Estimated by a model fitted to DFT

Within ML-estimated HSE06 hybrid DFT, C on O's site next to W on Hf's site in monoclinic HfO2 (P21/c) is found to have a binding energy (positive if they attract) (C_O(-2) + W_Hf(0) → C_O–W_Hf(-2)) of 0.7 eV. Within ML-estimated HSE06 hybrid DFT, a complex of a N vacancy and Cl replacing N in wurtzite AlN is found to have a binding energy (positive if they attract) (Cl_N(+1) + v_N(0) → Cl_N–v_N(+1)) of 1.82 eV. A complex of the O self-interstitial and Ca replacing Al in corundum (Al₂O₃) was studied in ML-HSE06 hybrid DFT, where its binding energy (positive if they attract) (Ca_Al(-1) + O_i(+1) → Ca_Al–O_i(0)) equals 1.32 eV. Cl on C's site next to interstitial Cr in 3C-SiC (F-43m) was studied in estimated HSE06 hybrid DFT, where its binding energy (positive if they attract) (between neutral defects) equals 1.04 eV. Within surrogate HSE06 hybrid DFT, Br on N's site next to Hf on Ga's site in wurtzite GaN (P63mc) is found to have a binding energy (positive if they attract) (Br_N(0) + Hf_Ga(+1) → Br_N–Hf_Ga(+1)) of 0.19 eV. Cd on Si's site next to Li on Si's site in α-quartz SiO2 (P3221) was studied in surrogate HSE06 hybrid DFT, where its binding energy (positive if they attract) (Cd_Si(0) + Li_Si(+1) → Cd_Si–Li_Si(+1)) equals 3.2 eV. Zn on Ge's site next to interstitial Li in diamond-cubic Ge (Fd-3m) was studied in ML-predicted HSE06 hybrid DFT, where its binding energy (positive if they attract) (Zn_Ge(-2) + Li_i(+1) → Zn_Ge–Li_i(-1)) equals 0.71 eV. Within surrogate HSE06 hybrid DFT, a complex of Sn replacing Zr and C replacing O in baddeleyite (ZrO₂) is found to have a binding energy (positive if they attract) (C_O(+6) + Sn_Zr(0) → C_O–Sn_Zr(+6)) of 0.07 eV.